Surrogate-model predictions

At the ML-predicted HSE06 level, the Sc–Ti complex (Sc_{Ga}–Ti_{Ga}) in α-GaN shows a binding energy E_b for E_F at midgap (isolated defects minus complex) of 0.13 eV.
At the surrogate HSE06 level, the C–Cr complex (C_{O}–Cr_{i}) in o-HfO2 (Pca21, orthorhombic) shows a binding energy E_b for C_{O}^•••• + Cr_{i}^•• -> (C_{O}-Cr_{i})^•••••• (isolated defects minus complex) of -0.25 eV.
At the ML-HSE06 level, the N–N complex (N_{Ge}–N_{i}) in zinc-blende Si0.5Ge0.5 (F-43m, cubic) (ordered alloy) shows a binding energy E_b for N_{Ge}^× + N_{i}^× -> (N_{Ge}-N_{i})^× (isolated defects minus complex) of 1.88 eV.
At the ML-predicted HSE06 level, the Bi–Ni complex (Bi_{Ge}–Ni_{i}) in diamond-cubic Ge (Fd-3m, cubic) shows a binding energy E_b for Bi_{Ge}^• + Ni_{i}^× -> (Bi_{Ge}-Ni_{i})^• (isolated defects minus complex) of -0.1 eV.
According to surrogate HSE06, the In–H complex (In_{C}–H_{i}) in beta-CSi has a binding energy E_b for E_F at the CBM (isolated defects minus complex) of 0.53 eV.
According to surrogate HSE06, the B–Nb complex (B_{Al}–Nb_{Al}) in α-Al2O3 has a binding energy E_b for E_F at the VBM (isolated defects minus complex) of -0.49 eV.
According to ML-estimated HSE06, Li on In's site next to Si on Ga's site in InGaZnO4 (P2/m) (an ordered alloy) has a binding energy E_b for Li_{In}′′ + Si_{Ga}^• -> (Li_{In}-Si_{Ga})′ (isolated defects minus complex) of 0.73 eV.
According to ML-predicted HSE06, an interstitial Co atom complexed with an interstitial vanadium atom in diamond cubic Si has a binding energy E_b for Co_{i}^• + vanadium_{i}^• -> (Co_{i}-vanadium_{i})^•• (isolated defects minus complex) of 0.06 eV.
At the estimated HSE06 level, the Sr–Zr complex (Sr_{Ga}–Zr_{Ga}) in β-Ga2O3 (C2/m, monoclinic) shows a binding energy E_b for Sr_{Ga}^× + Zr_{Ga}^• -> (Sr_{Ga}-Zr_{Ga})^• (isolated defects minus complex) of 0.22 eV.
According to surrogate HSE06, Be on Ga's site next to Y on Ga's site in zinc-blende GaAs (F-43m) has a binding energy E_b for Be_{Ga}′ + Y_{Ga}^× -> (Be_{Ga}-Y_{Ga})′ (isolated defects minus complex) of 0.13 eV.
At the ML-estimated HSE06 level, a C dopant on a N site complexed with an interstitial vanadium atom in 2H-AlN shows a binding energy E_b for neutral defects (isolated defects minus complex) of 3.89 eV.
According to ML-predicted HSE06, the Be–O complex (Be_{Sn}–O_{i}) in rutile O2Sn (P42/mnm, tetragonal) has a binding energy E_b for neutral defects (isolated defects minus complex) of 2.37 eV.